Estimates from a network trained on simulations for known or invented materials

ML-DFT (r2SCAN) predicts that Sc2CuPd3 (P4mm, no. 99) has a shear modulus G of 45.5 GPa.
ML-r2SCAN+rVV10 predicts that Mg0.77La0.23O1.115 glass (remark: a learned potential made the glass) has a density of 4.11 g/cc.
ML-r2SCAN, quasi-harmonic to first order predicts that Bi2Ga4O9 (Pbam, no. 55) has a mean linear thermal expansion coefficient at 300 K from r2SCAN of 5.1 ppm/K.
ML-r2SCAN with HSE06 band edges predicts that the point defect H_i in lanthanum oxyorthosilicate (La2SiO5) (C2/c, no. 15) (at the chemical potential limit most favorable to the defect) (remark: further charges may be stable) has a formation energy (E_F = E_g/2) of 0.79 eV.
ML-r2SCAN+D3 gives As32Ga50Sb18 glass (remark: a learned potential made the glass) a formation energy per atom of -0.30 eV atom⁻¹.
ML-DFT (r2SCAN) predicts that Tl4Pd4SeS3(119) surface (Fmmm, no. 69) has an E_ads(S) from r2SCAN of -0.20 eV.
ML-DFT (r2SCAN) gives V9Cr3B6H2N4 (P-3m1) an estimated band gap of 0.00 eV.
ML-r2SCAN+rVV10 predicts that amorphous Ti69Bi14Al13Nb4 oxide (remark: a learned potential made the glass) has a formation energy per atom of -3.05 eV atom⁻¹.
ML-DFT (r2SCAN) predicts that SrBi3Sb3P4 (P6/m, no. 175) has an estimated band gap of 0.17 eV.
ML-r2SCAN+rVV10 gives Gd4LaS2 (Cmcm) a Drude plasma energy ħΩ_p of 1.95 eV.
ML-r2SCAN+rVV10 gives a film of Au(001) on orthorhombic perovskite-type LaInO3(001) (remark: this method failed a lab check) an interfacial work of separation of 1.08 J/m2.
ML-DFT (r2SCAN) gives IrTl deposited on amorphous SiO2 (remark: a learned potential made the glass) a work per unit area to separate the interface without relaxation of 0.10 J/m2.
ML-DFT (r2SCAN) gives BaAuGaSe3 (P-1, no. 2) an ε_elec from r2SCAN of 6.48.
ML-r2SCAN+rVV10 predicts that Sc2CoSb3 (I4/mmm) has an E_form of -0.64 eV atom⁻¹.
ML-DD-RSH-CAM predicts that the point defect Va_P in NaCa5Cu6P5Te (Cm, no. 8) (remark: further charges may be stable) has a transition level ε(1−/0) measured from the VBM of 0.56 eV.
ML-DFT (r2SCAN) gives BaAl2Y2O7 (R32, no. 155) an electronic dielectric constant of 3.20.